Rough figures, taken from calculations and perturbed at random

compound; space group; system; functional; remark; result
monoclinic HfO2; -; La in place of one Hf atom next to a H interstitial; approximate HSE06; -; stabilization energy of the pair in La_Hf(-1) + H_i(-1) → La_Hf–H_i(-2) 0.15 eV
monoclinic Ga2O3; -; nearest-neighbor pair of nitrogen substituting for oxygen and a Ge_Ga substitution; approximate HSE06; -; association energy for Ge_Ga(+1) + N_O(0) → Ge_Ga–N_O(+1) 0.29 eV
α-quartz SiO2; -; C_Si-Mg_Si complex; approximate HSE06; "C_Si–Mg_Si can rearrange into a lower defect; the host may rearrange around Mg_Si(0)"; binding energy (positive if they attract) (C_Si(0) + Mg_Si(0) → C_Si–Mg_Si(0)) 1.43 eV
wurtzite GaN; P63mc; B_Ga-Mg_Ga complex; approximate HSE06; -; neutral-state association energy 0.2 eV
sapphire (Al2O3); -; C on O's site next to Zr on Al's site; approximate HSE06; -; binding energy (positive if they attract) (C_O(-1) + Zr_Al(+1) → C_O–Zr_Al(0)) 1.57 eV
wurtzite AlN; -; Ca_Al-V_N pair; approximate HSE06; -; neutral complex dissociation energy 5.23 eV
3C-SiC; -; Al on Si's site next to B on Si's site; approximate HSE06; Al_Si(0) may not be converged; binding energy (positive if they attract) (Fermi level at the valence band's top) 0 eV
InGaZnO4; P2/m; single O vacancy as a nearest neighbour of a single O vacancy, an ordered alloy; approximate HSE06; v_O–v_O(+4) may not be converged; pair binding energy for a Fermi level at mid-gap -0.32 eV
monoclinic ZrO2; -; complex of an interstitial H atom and N at a site normally held by O at nearest-neighbour separation; approximate HSE06; -; neutral-state association energy 4.05 eV
silicon; -; Au_Si-Li_i complex; approximate HSE06; -; binding energy for all-neutral constituents 1.55 eV